ML estimates for real and hypothetical materials (not first-principles results).

| Crystal | Symmetry | Method | Predicted energy band gap [eV] |
|---|---|---|---|
| Ge3S5 | R-3m, no. 166 | ML-r2SCAN+rVV10 | 0.00 |
| Be3Hf7O21SiSn | P21/m, no. 11 | ML-TASK | 5.35 |
| C2Ca2GaN5 | P21, no. 4 | ML-DFT (r2SCAN) | 3.02 |
| O10Pb3Zr12 | Fdd2, no. 43 | ML-DFT (r2SCAN) | 0.00 |
| Ag2Ca3Ge4Pt2 | Immm, no. 71 | ML-DFT (r2SCAN) | 0.00 |
| Rb2PtSe2 | Immm | ML-r2SCAN+rVV10 | 1.32 |
| F19Na7NbTi2 | P21/m, no. 11 | ML-r2SCAN+U | 1.10 |
| Sr4LaMoN4 | C2/c | ML-DFT (r2SCAN) | 0.00 |
| In2O6Zn3 | C2/c, no. 15 | ML-DFT (r2SCAN) | 1.33 |
| Ir2Mg2PtSbY3 | Amm2, no. 38 | ML-DFT (r2SCAN) | 0.00 |
| C10H17NO | P-1, no. 2 | ML-r2SCAN+rVV10 | 4.25 |
| Al3Mg8O6Sc6 | P42mc, no. 105 | ML-DFT (r2SCAN) | 0.00 |
| potassium dimolybdate | P-1, no. 2 | ML-DFT (r2SCAN) | 3.90 |
| Bi5Eu8P | I-4, no. 82 | ML-r2SCAN+rVV10 | 0.00 |
| Cl3Cs2K | P-3m1, no. 164 | ML-r2SCAN+rVV10 | 5.53 |
| Y6Ga3Cu2Si4Sn3 | P-62m | ML-DFT (r2SCAN) | 0.00 |